Machine-learning estimates, not calculations

| formula | case | functional | Eb (Fermi energy at the valence band edge, isolated defects minus complex) [eV] |
|---|---|---|---|
| InP | B_In-V_P pair | surrogate HSE06 | 0.45 |